A fitted model's guesses for materials that may not exist (not first-principles results)

When a vacancy on the O sublattice (V_{O}) in CaY2HfO6 in R3 is calculated with ML-DD-RSH-CAM (remark: further charges may be stable), the charge-state transition level (0/-) referenced to the VBM is 6.99 eV.
When melt-quenched amorphous TeAlON (31.6 at.% Te, 3.9 at.% Al, 55.5 at.% O and 9 at.% N) is calculated with an ML model of a learned potential, the dens. is 4.57 g/cm3.
When melt-quenched amorphous SiTiON (23.9 at.% Si, 11.8 at.% Ti, 50.2 at.% O and 14.1 at.% N) is calculated with ML-r2SCAN (remark: a learned potential made the glass), the predicted band gap (tail states included) is 2.12 eV.
When a vacancy on the H sublattice (V_{H}) in Si15H18N2O2S in P3 is calculated with ML-HSE06 (remark: further charges may be stable), the charge-state transition level (0/-) referenced to the VBM is 2.66 eV.
We ran ML-r²SCAN+rVV10 on monolayer SnSe on Pt(100) and found that its W_ad (unrelaxed) is 2.66 J/m^2.
We ran ML-r2SCAN on melt-quenched amorphous SiAlON (26.6 at.% Si, 8.9 at.% Al, 60.7 at.% O and 3.9 at.% N) (remark: a learned potential made the glass) and found that its predicted band gap (tail states included) is 4.35 eV.
We ran ML-r²SCAN+rVV10 on melt-quenched amorphous Se-Si-Sb (28 at.% Si and 7 at.% Sb, balance Se) (remark: a learned potential made the glass) and found that its per-atom formation energy is -0.34 eV atom⁻¹.
We ran ML-HSE06+SOC on aluminum antimonide/In0.625Al0.25Ga0.125As0.5625Sb0.4375, pseudomorphic on Cd0.875Mg0.125Se(110) (remark: this method failed a lab check) and found that its valence band step from In0.625Al0.25Ga0.125As0.5625Sb0.4375 to AlSb is 0.01 eV.
We ran ML-r²SCAN+rVV10 on CuHg2ScS4 in I-42m (at 300 K) and found that its monoisotopic lattice thermal conductivity is 0.71 W m-1 K-1.
When SrSiAs2 in C2/c is calculated with ML-r²SCAN+rVV10, the CBM effective mass is 0.44 m0.
When Y2NiCu3Ge4 in P-4m2 is calculated with ML-r2SCAN, the shear modulus G is 44.5 GPa.
We ran ML-r2SCAN on the (1 0 2) facet of Y4Rh3In in P4/mmm and found that its workfunction is 3.36 eV.